Machine-learning estimates for known or invented materials

With ML-r2SCAN meta-GGA, we obtain for La3Gd7 (C2/m) a modulus of rigidity (G) of 18.4 GPa.
With ML-r2SCAN meta-GGA, we obtain for a (01$\bar{1}$8) slab of Al1 Ba2 Mg3 (R$\bar{3}$m, #166) a work function Φ of 2.70 eV.